Estimates for ideal, clean interfaces

## P63/mmc AlTi4N3(0001) on P-3m1 AgScSe2(10-10)
ML-estimated r2SCAN+rVV10 results
remark: this method failed a lab check: work of separation
separation work: 2.9 J m⁻²

## film of tetragonal V8N (110) on orthorhombic perovskite KNbO3 (010)
ML-estimated r2SCAN+rVV10 results
remark: this method failed a lab check: work of separation
separation work: 2.2 J m⁻²

## P63/mmc Ho(0001) on R-3 CrCl3(0001)
ML-estimated r2SCAN+rVV10 results
remark: this method failed a lab check: work of separation
separation work: 1.2 J m⁻²

## film of hexagonal Pt2Ge (10-10) on orthorhombic MoGe2 (101)
ML-estimated r2SCAN+rVV10 results
separation work: 3.3 J m⁻²

## Pm-3m YZn(100) on Pm-3m ZrRh3(100)
ML-estimated r2SCAN+rVV10 results
separation work: 4.3 J m⁻²

## film of rhombohedral LiPb (10-11) on tetragonal BaMoO4 (001)
ML-estimated r2SCAN+rVV10 results
remark: this method failed a lab check: work of separation
separation work: 0.8 J m⁻²

## Pnma NiSi(001) on I4/mmm Na2HgO2(001)
ML-estimated r2SCAN+rVV10 results
remark: this method failed a lab check: work of separation
separation work: 2.2 J m⁻²

## film of monoclinic Nb2Se (100) on cubic LuPd (110)
ML-estimated r2SCAN+rVV10 results
separation work: 2.2 J m⁻²

## Cmcm ScSi(010) on P21/c MoO2(010)
ML-estimated r2SCAN+rVV10 results
separation work: 2.1 J m⁻²

## film of hexagonal MoP (0001) on cubic YZn (111)
ML-estimated r2SCAN+rVV10 results
separation work: 3.6 J m⁻²

## film of NaCl-type TbAs (100) on orthorhombic V2B3 (010)
ML-estimated r2SCAN+rVV10 results
separation work: 2.8 J m⁻²

## Pt3Sn (111)/ZrO2 (101) (tetragonal zirconia structure) stack
ML-estimated r2SCAN+rVV10 results
remark: this method failed a lab check: a work of adhesion's change between two substrates
ideal work of separation (W_sep): 0.9 J m⁻²

## film of rutile-type RuO2 (101) on cubic BaS (100)
ML-estimated r2SCAN+rVV10 results
remark: this method failed a lab check: work of separation
separation work: 1 J m⁻²

## film of cubic C (110) on cubic Mg2Ge (110)
ML-estimated r2SCAN+rVV10 results
separation work: 2.4 J m⁻²

## film of orthorhombic Mo2C (010) on 3C-Ag (100)
ML-estimated r2SCAN+rVV10 results
separation work: 2.6 J m⁻²

## Pm-3m ScAl3(111) on P-3m1 La2O3(0001)
ML-estimated r2SCAN+rVV10 results
remark: this method failed a lab check: work of separation
separation work: 1.2 J m⁻²

## Cd (0001)/TaC (110) (rock salt structure) stack
ML-estimated r2SCAN+rVV10 results
remark: this method has passed no lab check, and failed one on pairs that react
ideal work of separation (W_sep): 2.3 J m⁻²

## film of orthorhombic Nb2C (100) on tetragonal ZrSiSe (001)
ML-estimated r2SCAN+rVV10 results
separation work: 1.9 J m⁻²

## film of monoclinic Pt5Se4 (001) on rhombohedral AlF3 (10-14)
ML-estimated r2SCAN+rVV10 results
remark: this method failed a lab check: work of separation
separation work: 0.5 J m⁻²

## film of hexagonal WC (11-20) on matlockite-type PbBrF (001)
ML-estimated r2SCAN+rVV10 results
remark: this method failed a lab check: work of separation
separation work: 0.9 J m⁻²

## Pbam Ru5Si3(100) on P63mc CdS(10-10)
ML-estimated r2SCAN+rVV10 results
remark: this method failed a lab check: work of separation
separation work: 1.7 J m⁻²

## film of tetragonal CrO2 (100) on tetragonal Y2BiO2 (001)
ML-estimated r2SCAN+rVV10 results
separation work: 3.4 J m⁻²

## film of brownmillerite Ca2Al2O5 (010) on antifluorite Na2Te (110)
ML-estimated r2SCAN+rVV10 results
separation work: 1.1 J m⁻²

## P63/mmc Zr2InN(0001) on Fd-3m Mg2GeO4(111)
ML-estimated r2SCAN+rVV10 results
remark: this method failed a lab check: work of separation
separation work: 4.1 J m⁻²